This document contains no calculations or measurements, only machine-learned estimates of what each named method would give. Some random noise has been added.

ML-predicted HSE association energy (> 0 is attractive) for neutral defects for the Sc-vacancy pair (Sc_{i}–V_{Zn}) in B4 zinc oxide: 7.57 eV.
The ML-predicted HSE result for the E_bind for neutral pair from neutral constituents (isolated defects minus complex) of N-site Br neighboring a Zn interstitial (Br(N)–Znᵢ) in wurtzite aluminum nitride is about -0.7 eV.
With exchange and correlation described by ML-predicted HSE, the binding energy (positive if they attract) (between neutral defects) for a vacancy–F defect pair (V_{Be}–F_{i}) in bromellite (BeO) is about 6.1 eV.
Question: For a fluorine–silicon defect pair ($\mathrm{F_{i}}$–$\mathrm{Si_{O}}$) in ZnO (zinc(II) oxide), what is the pairing energy for neutral pair from neutral constituents (energy released on pairing) in ML-predicted HSE? Answer: 2.4 eV.
Evaluating the E_bind (positive means attraction) for neutral pair from neutral constituents for a zinc interstitial defect paired with a vanadium substitutional on tin in rutile O2Sn with ML-predicted HSE gives about 0.9 eV.
Turning to a S-on-O substitution neighboring an In vacancy (SO–VIn) in cubic indium sesquioxide, the ML-predicted HSE binding energy (positive if they attract) (between neutral defects) amounts to 3.5 eV.
The ML-predicted HSE binding energy (positive if they attract) (between neutral defects) for the C–vacancy complex (C(i)–V(Ce)) in ceria (CeO2) is about 3.55 eV.
Question: For a S–Pd defect pair (SO–PdSn) in rutile SnO2 (P4_2/mnm), what is the pairing energy for neutral defects (positive if bound) in ML-predicted HSE? Answer: 1.60 eV.
Property: binding energy of the complex (positive if bound) for neutral defects; system: Ta_i–Br_Se in ZnSe; ML-predicted HSE value: 0.0 eV.
The ML-predicted HSE prediction for the E_bind for neutral defects (positive means attraction) of a pair made of the C interstitial and the B interstitial in zinc-blende TeZn is about 4.5 eV.
The ML-predicted HSE functional places the pair binding energy (positive = bound) for neutral pair from neutral constituents for a Mg–Zr defect pair (Mg<sub>Ti</sub>–Zr<sub>i</sub>) in tetragonal strontium titanate (I4/mcm, No. 140) at about 4.98 eV.
Property: defect-defect binding energy; system: an adsorbed titanium atom immediately neighbouring the chromium adatom in 1L-WS₂ (remark: all defects neutral); ML-predicted HSE value: 4.1 eV.
